a-B37Ba11Ni52 | ML-r²SCAN (remark: a learned potential made the glass) | mass density ρ_m 6.58 g/cm^3
non-crystalline Hf0.49Na0.35Y0.16O1.395 | ML-r2SCAN+rVV10 (remark: a learned potential made the glass) | mass density ρ_m 6.79 g/cm^3
amorphous W91Zr9 oxynitride with 50% N | ML-r2SCAN+rVV10 (remark: a learned potential made the glass) | mass density ρ_m 7.96 g/cm^3
non-crystalline Ge0.61Na0.22B0.17O1.585 | ML-r2SCAN+rVV10 (remark: a learned potential made the glass) | mass density ρ_m 3.54 g/cm^3